Machine-learning estimates, not calculations

At the ML-r2SCAN+rVV10 level, orthorhombic PtSi(100)/tetragonal NbAs(103) shows a work of separation (WoS) of 1.9 J/m^2.
According to ML-r2SCAN+rVV10, P63/mmc Os(10-11) on P63/mmc TiSe(10-10) has a work of separation (WoS) of 3.5 J/m^2.
According to ML-r2SCAN+rVV10, orthorhombic ScSi(001)/orthorhombic ZrGe2(001) has a work of separation (WoS) of 2 J/m^2.
At the ML-r2SCAN+rVV10 level, P-3m1 TiSe2(0001) on F-43m BeTe(100) (remark: this method failed a lab check: work of separation) shows a work of separation (WoS) of 0.4 J/m^2.
At the ML-r2SCAN+rVV10 level, P-3m1 HfTe2(0001) on Fm-3m CaO(100) (remark: this method failed a lab check: work of separation) shows a work of separation (WoS) of 0.4 J/m^2.
At the ML-r2SCAN+rVV10 level, Im-3m Na(111) on Immm K2PtS2(001) (remark: this method failed a lab check: work of separation) shows a work of separation (WoS) of 0.5 J/m^2.
According to ML-r2SCAN+rVV10, orthorhombic SrSn(111)/cementite-type Cr3C(011) has a work of separation (WoS) of 2.2 J/m^2.
At the ML-r2SCAN+rVV10 level, NaCl-type ThGe(100)/β-ThCl4(001) (remark: this method failed a lab check: work of separation) shows a work of separation (WoS) of 0.6 J/m^2.
According to ML-r2SCAN+rVV10, C15 YPt2(100)/orthorhombic Ru2Si(100) has a work of separation (WoS) of 4.1 J/m^2.
According to ML-r2SCAN+rVV10, monoclinic Pd5B2(201)/C15 YNi2(111) has a work of separation (WoS) of 3.8 J/m^2.
According to ML-r2SCAN+rVV10, monoclinic BaBiO3(10-1)/tetragonal CdZnTe2(112) [zincblende (110)] has a work of separation (WoS) of 0.9 J/m^2.
At the ML-r2SCAN+rVV10 level, Fm-3m Co2MnSi(111) on P63/mmc TlInS2(0001) (remark: this method failed a lab check: work of separation) shows a work of separation (WoS) of 1.2 J/m^2.
At the ML-r2SCAN+rVV10 level, cubic TiIr3(110)/bcc V(110) shows a work of separation (WoS) of 6.1 J/m^2.
According to ML-r2SCAN+rVV10, fcc Au(110)/tetragonal Mo5Si3(110) has a work of separation (WoS) of 3.2 J/m^2.
According to ML-r2SCAN+rVV10, cubic Ir(111)/cubic ZnSe(110) (remark: this method failed a lab check: work of separation) has a work of separation (WoS) of 1.6 J/m^2.
At the ML-r2SCAN+rVV10 level, fcc Cu(110)/cubic Sc3InN(111) shows a work of separation (WoS) of 3 J/m^2.